{"formula": "CeF6Fr2K", "sg": "P21/c, no. 14", "xc": "ML-HSE06", "predicted electronic band gap [eV]": 3.70}
{"formula": "Co7Rh", "sg": "Fm-3m", "xc": "ML-r2SCAN", "bulk elastic modulus [GPa]": 212}
{"formula": "amorphous Sr-Hf-Ti-O (cation ratio Sr:Hf:Ti = 65:22:13)", "xc": "ML-r2SCAN with HSE06's shift", "remark": "a learned potential made the glass; this method failed a lab check", "predicted Tauc bandgap Eg [eV]": 4.67}
{"formula": "Ge2MgY2(201) surface", "sg": "P4/mbm, no. 127", "xc": "ML-r2SCAN", "E_surf [J m⁻²]": 1.24}
{"formula": "TiAl (001) (P4/mmm)/RbPrSe2 (0001) (R-3m)", "xc": "ML-r2SCAN+rVV10 with HSE06 band edges", "remark": "this method failed a lab check; 4f levels left out", "electron injection barrier [eV]": 2.49}
{"formula": "amorphous B-Ba-Al-Y-O (cation ratio B:Ba:Al:Y = 38:27:26:9)", "xc": "ML-r2SCAN with HSE06's shift", "remark": "a learned potential made the glass; this method failed a lab check", "predicted Tauc bandgap Eg [eV]": 5.98}
{"formula": "Al4Ga2La(010) surface", "sg": "Cmmm, no. 65", "xc": "ML-RPBE", "workfunction [eV]": 3.95}
{"formula": "AgCuMg2", "sg": "P1, no. 1", "xc": "ML-r2SCAN", "bulk elastic modulus [GPa]": 71}
{"formula": "Ca2Rh5Si4Zr3", "sg": "Cmcm, no. 63", "xc": "ML-r2SCAN", "room-temperature resistivity [μΩ·cm]": 72}
{"formula": "Ti(0001) on Ta2O5(110) (B-type pentoxide structure)", "xc": "ML-r2SCAN+rVV10 with HSE06 band edges", "electron injection barrier [eV]": 0.58}
{"formula": "CoAl (110)/Pt2Si (100) interface", "xc": "ML-r2SCAN+rVV10", "remark": "this method failed a lab check", "interfacial work of separation [J m⁻²]": 3.54}
{"formula": "crystalline Tc3Tl gate on amorphous HfO2", "xc": "ML-r2SCAN", "remark": "a learned potential made the glass; this method failed a lab check", "metal gate effective work function [eV]": 4.24}